Machine-learning estimates, not calculations

Compound; Functional; Remark; Ideal work of separation [J/m²]
R-3m B6P(01-12) on Pmc21 AlInN2(100) [wurtzite (11-20)]; surrogate r2SCAN+rVV10; -; 3.52
FeB-type ZrGe(010)/B2 HoHg(100); surrogate r2SCAN+rVV10; -; 2.76
C2/m Ni3Sn4(20-1) on P-3m1 CaI2(0001); surrogate r2SCAN+rVV10; this method failed a lab check: work of separation; 0.3
bct Pa(101)/cubic LuMg(100); surrogate r2SCAN+rVV10; -; 3.06
cubic LaSn₃(111)/tetragonal Pd₄S(100); surrogate r2SCAN+rVV10; -; 2.98
orthorhombic ThSe₂(100)/cubic C(100); surrogate r2SCAN+rVV10; -; 1.7
cubic LaN(100)/trigonal BaSb₂O₆(101̄2); surrogate r2SCAN+rVV10; -; 1.48
tetragonal FePt(101)/hexagonal BeO(101̄0); surrogate r2SCAN+rVV10; this method failed a lab check: work of separation; 0.73